Machine-learning estimates, not calculations

- P6/mmm TaB2(0001) on P21/c ZnAs2(010): ML-estimated r2SCAN+rVV10 (remark: this method failed a lab check: work of separation) interface separation energy 2.76 J/m^2
- P63/mmc Tm(0001) on P63/mmc WS2(0001): ML-estimated r2SCAN+rVV10 (remark: this method failed a lab check: work of separation) interface separation energy 1.72 J/m^2
- Fm-3m CaF2(111) on P63/m Si3N4(0001): ML-estimated r2SCAN+rVV10 interface separation energy 1.97 J/m^2
- NiGe(001)/Ir(111) interface: ML-estimated r2SCAN+rVV10 interface separation energy 3.5 J/m^2
- AuSn(101̄0)/Cr₃C₂(001) interface: ML-estimated r2SCAN+rVV10 interface separation energy 2.41 J/m^2
- Sr₃P₂O₈(0001)/PtS₂(0001) interface: ML-estimated r2SCAN+rVV10 interface separation energy 0.31 J/m^2
- PtTe(0001)/OsSb₂(101) interface: ML-estimated r2SCAN+rVV10 (remark: this method failed a lab check: work of separation) interface separation energy 1.1 J/m^2
- P4/mmm CoPt(001) on I-4 Cu2ZnGeTe4(001): ML-estimated r2SCAN+rVV10 (remark: this method failed a lab check: work of separation) interface separation energy 2.91 J/m^2
- Ca₂ZnN₂(110)/Te₃SeO₈(001) interface: ML-estimated r2SCAN+rVV10 interface separation energy 0.83 J/m^2
- cubic CuI(111)B/YSF(0001) interface: ML-estimated r2SCAN+rVV10 interface separation energy 0.38 J/m^2
- ZrRu(111)/RuTe₂(111) interface: ML-estimated r2SCAN+rVV10 (remark: this method failed a lab check: work of separation) interface separation energy 3.28 J/m^2
- P4/mmm NbRu(111) on C2/m As2Te3(001): ML-estimated r2SCAN+rVV10 (remark: this method failed a lab check: work of separation) interface separation energy 3.04 J/m^2
- NbP(001)/PtSe₂(0001) interface: ML-estimated r2SCAN+rVV10 interface separation energy 2.47 J/m^2
- ZrGeO₄(001)/BaHI(001) interface: ML-estimated r2SCAN+rVV10 interface separation energy 0.32 J/m^2
- LiTl(110)/CuAl₂(110) interface: ML-estimated r2SCAN+rVV10 interface separation energy 1.43 J/m^2
- Pb(111) coating on Ta₂O₅(110): ML-estimated r2SCAN+rVV10 (remark: this method failed a lab check: a work of adhesion's change between two substrates) work of interfacial separation per unit area 0.56 J/m^2
- Cu₃Au(100)/tetragonal HfO₂(100) interface: ML-estimated r2SCAN+rVV10 (remark: this method failed a lab check: work of separation) interface separation energy 1.43 J/m^2
- AgI(110)/Ag₂O(110) interface: ML-estimated r2SCAN+rVV10 interface separation energy 1.01 J/m^2
- P6/mmm FeSn(10-10) on P-3m1 Sm2O2S(0001): ML-estimated r2SCAN+rVV10 (remark: this method failed a lab check: work of separation) interface separation energy 1.23 J/m^2
- TiSi(001)/TaNi₂(112) interface: ML-estimated r2SCAN+rVV10 interface separation energy 4.15 J/m^2
- c-BN(110)/MoO₃(100) interface: ML-estimated r2SCAN+rVV10 interface separation energy 0.87 J/m^2
- CoAl(110) coating on Mo-terminated MoB₂(0001): ML-estimated r2SCAN+rVV10 (remark: this method has passed no lab check, and failed one on pairs that react) work of interfacial separation per unit area 4.57 J/m^2
- Fm-3m Ca(111) on Pm-3n Mo3Si(111): ML-estimated r2SCAN+rVV10 interface separation energy 2.53 J/m^2
- Sr(111) coating on Mo-terminated Mo₃Si(001): ML-estimated r2SCAN+rVV10 (remark: this method has passed no lab check, and failed one on pairs that react) work of interfacial separation per unit area 1.93 J/m^2